Output of a DFT surrogate.

ML-r²SCAN gives Na3Bi2V3O12 (sodium bismuth vanadium oxide) (Pca2_1, no. 29) (temperature: 300) a κ_L (avg., isotopically pure, 300 K, r2SCAN-BTE) of 0.83 W/(m·K).
ML-r²SCAN predicts that AgGeIrF6 (P-31c) (at 300 K) has a κ_lat without phonon-isotope scattering of 1.06 W/(m·K).